Neural-network predictions for known or invented materials (not simulated directly):

ML-r2SCAN+rVV10 with HSE06 band edges predicts that cubic ZrRh3(110)/orthorhombic SrZnO2(100) (remark: this method failed a lab check) has a barrier height ΦBn of 1.29 eV. ML-r2SCAN+rVV10 with HSE06 band edges predicts that cubic YH2(111)/orthorhombic SrCaGe(001) (remark: this method failed a lab check) has a barrier height ΦBn of 0.44 eV. ML-r2SCAN+rVV10 with HSE06 band edges predicts that hexagonal NbN(10-10)/rhombohedral KLaS2(0001) (remark: this method failed a lab check) has a barrier height ΦBn of 3.21 eV. ML-r2SCAN+rVV10 with HSE06 band edges gives tetragonal Sn(110)/γ-Sr2GeSe4(100) (remark: this method failed a lab check) a barrier height ΦBn of 0.83 eV.